Values estimated by a neural network for possibly hypothetical materials (not calculations)

1. AlAs0.625Sb0.375/CdSe0.6875Te0.3125 heterojunction, strained to InP (001): ML-HSE06 + SOC (remark: this method failed a lab check) conduction band lineup (CdSe0.6875Te0.3125 measured from AlAs0.625Sb0.375) -0.8 eV
2. In0.1875Al0.6875Ga0.125N/In0.25Al0.75N heterojunction, strained to AlN (0001): ML-HSE06 + SOC (remark: this method failed a lab check) conduction band lineup (In0.25Al0.75N measured from In0.1875Al0.6875Ga0.125N) -0.2 eV
3. Al0.9375Ga0.0625As0.1875P0.8125/In0.375Ga0.625P heterojunction, strained to GaAs (001): ML-HSE06 + SOC (remark: this method failed a lab check) conduction band lineup (In0.375Ga0.625P measured from Al0.9375Ga0.0625As0.1875P0.8125) 0.4 eV
4. Al0.75Ga0.25N/InAs heterojunction, strained to In0.25Al0.75N (0001): ML-HSE06 + SOC (remark: this method failed a lab check) conduction band lineup (InAs measured from Al0.75Ga0.25N) -1.5 eV
5. Hg0.3125Zn0.4375Mg0.25S/Al0.6875Ga0.3125As0.3125P0.6875 heterojunction, strained to GaAs (001): ML-HSE06 + SOC (remark: this method failed a lab check) conduction band lineup (Al0.6875Ga0.3125As0.3125P0.6875 measured from Hg0.3125Zn0.4375Mg0.25S) 0.5 eV
6. In0.125Ga0.875As/AlAs0.5Sb0.5 on Ge(110): ML-HSE06 + SOC (remark: this method failed a lab check) conduction band lineup (AlAs0.5Sb0.5 measured from In0.125Ga0.875As) 0.0 eV
7. Si0.9375Ge0.0625/GaAs0.625P0.375 heterojunction, strained to Si (001): ML-HSE06 + SOC (remark: this method failed a lab check) conduction band lineup (GaAs0.625P0.375 measured from Si0.9375Ge0.0625) 0.5 eV
8. GaAs0.3125P0.6875/In0.4375Ga0.5625P heterojunction, strained to InP (001): ML-HSE06 + SOC (remark: this method failed a lab check) conduction band lineup (In0.4375Ga0.5625P measured from GaAs0.3125P0.6875) 0.1 eV
9. Al0.25Ga0.75As/Al0.75Ga0.25As0.75P0.25 on GaAs(001): ML-HSE06 + SOC (remark: this method failed a lab check) conduction band lineup (Al0.75Ga0.25As0.75P0.25 measured from Al0.25Ga0.75As) -0.1 eV
10. Al0.9375Ga0.0625As0.875P0.125/GaAs0.625P0.375 on GaP(001): ML-HSE06 + SOC (remark: this method failed a lab check) conduction band lineup (GaAs0.625P0.375 measured from Al0.9375Ga0.0625As0.875P0.125) 0.5 eV
11. Zn0.125Mg0.875S0.75Te0.25/Al0.5625Ga0.4375As0.4375Sb0.5625 heterojunction, strained to GaAs (001): ML-HSE06 + SOC (remark: this method failed a lab check) conduction band lineup (Al0.5625Ga0.4375As0.4375Sb0.5625 measured from Zn0.125Mg0.875S0.75Te0.25) 0.0 eV
12. MgSe/Al0.0625Ga0.9375As0.75Sb0.25 on InP(001): ML-HSE06 + SOC (remark: this method failed a lab check) conduction band lineup (Al0.0625Ga0.9375As0.75Sb0.25 measured from MgSe) -0.6 eV